Estimates from a network trained on simulations for real and hypothetical materials (not calculations):

ML-r2SCAN+rVV10 run on C12H10N2O4SZn in C2/c finished: hole effective mass mh* = 6 m_e
ML-r2SCAN+U run on Ba2CuMn2F14 in C2/c finished: hole effective mass mh* = 29 m_e
ML-DFT (r2SCAN) run on Mn3In10Ni2Se20 in I-4 finished: hole effective mass mh* = 4 m_e
ML-DFT (r2SCAN) run on Na9BeZn2I5Br10 in I4/mcm finished: hole effective mass mh* = 3 m_e
ML-DFT (r2SCAN) run on TaNb2P3H6O12 in P-1 finished: hole effective mass mh* = 6 m_e
ML-DFT (r2SCAN) run on AgGaSeS in Cc finished: hole effective mass mh* = 0.7 m_e
ML-r2SCAN+rVV10 run on C16H14Rb2N6O5 in C2 finished: hole effective mass mh* = 15 m_e
ML-r2SCAN+rVV10 run on CsAlP2Se6S in C2 finished: hole effective mass mh* = 1.6 m_e
ML-r2SCAN+U run on Mg2Sc2O5 in P41212 finished: hole effective mass mh* = 4 m_e
ML-DFT (r2SCAN) run on NaTl3Mo2O8 in P63mc finished: hole effective mass mh* = 2.4 m_e
ML-DFT (r2SCAN) run on C14H17N3O5 in P-1 finished: hole effective mass mh* = 11 m_e
ML-r2SCAN+U+rVV10 run on Cs2SrMnCl6 in Fm-3m finished: hole effective mass mh* = 4 m_e
ML-DFT (r2SCAN) run on Ba5B4TeO14 in C2 finished: hole effective mass mh* = 11 m_e
ML-r2SCAN+rVV10 run on C6H24Br2N4O2 in P21/c finished: hole effective mass mh* = 8 m_e
ML-r2SCAN+U run on Tl2SiNi7Se8O36 in R3 finished: hole effective mass mh* = 19 m_e
ML-r2SCAN+rVV10 run on Ca2MgMn3Se6 in C2 finished: hole effective mass mh* = 1.4 m_e